Estimated by a model fitted to DFT

polar orthorhombic HfO2, Fe_Hf-Lu_Hf pair
functional: ML-estimated HSE06
binding energy (positive if they attract) (Fe_Hf(+1) + Lu_Hf(0) → Fe_Hf–Lu_Hf(+1)): 0.36 eV

4H-SiC in P63mc, Pd_C substitutional defect with one F atom in an interstitial position as its nearest neighbour
functional: ML-predicted HSE06
binding energy (positive if they attract) (between neutral defects): 2.73 eV

silicon, nearest-neighbor pair of substitutional palladium on the silicon sublattice and a P_Si substitution
functional: ML-predicted HSE06
binding energy of the pair in charge state +1: 0.54 eV